At the ML-r2SCAN+rVV10 level, cubic YSe(100) deposited on rhombohedral KNdS2(10-14) (remark: this method failed a lab check) shows a work of separation of 0.64 J/m².